Estimates, from a fitted model

For each compound: ML-estimated linear expansion coefficient [10⁻⁶/K]; ML-estimated melting temperature [kelvin]
Rb3Yb6Be2Cl25 = 24 903
Lu2Si2Se7 = 9 1431
Ni4Au (Fm-3m) = 13 1519
Eu8Al16Si30 = 10 1237
Zr2AlO = 9 2047
Ir0.67S1.9Te0.1 = 8 1399
Ca2TaN3 = 9 1946
Mo0.8V0.2 = 6.1 2506
HgSe0.3S0.7 (F-43m) = 4.6 1072
Na2MoO2F4 = 27 763
LuNb0.25Ta0.75O4 (C2/c) = 8 2158
PtNi4 = 12 1694
CaSeO3·H2O = 20 837
Ti0.99Ta0.01C0.95 = 8 3342
Au0.23Fe0.77 = 12 1443
Hf2.75Zr0.25SnO8 = 4.8 2374
RbSrCl3 = 31 1031
SrAgSb2 = 18 1135
DyTe2C2 = 13 1329
K2GdZn2Sb3 = 23 1160
Be0.85Mg0.15O = 7.5 2115
BaV6N2O21 = 16 816
BeFe2O4 = 8 1678
Ta0.2Nb0.8N1.06 = 6.1 2826